Neural-network predictions for known or invented materials (not calculations):

formula, space group, functional, ΔE to next CB (same spin) [eV]
Cs6Ti22V3O45, Cmc21, ML-DFT-r2SCAN, 0.00
Ba2LuNpO6, Fm-3m, ML-DFT-r2SCAN, 0.01